Neural-network predictions for materials that may not exist

Crystal & Symmetry & System & Theory & Remark & Result \\
\hline
rhombohedral BiSiTe$_{3}$ & R$\bar{3}$ & tellurium-site bromine, growth conditions giving the lowest defect formation energy & ML-r²SCAN+rVV10 with HSE06 band edges & further charges may be stable & formation energy (E$_{F}$ = E$_{g}$/2) 0.75 eV \\
TaC(100) contact to 1L-MoSe$_{2}$ & - & - & ML-r²SCAN+rVV10 with HSE06 band edges & this method failed a lab check & Schottky barrier to the conduction band 0.30 eV \\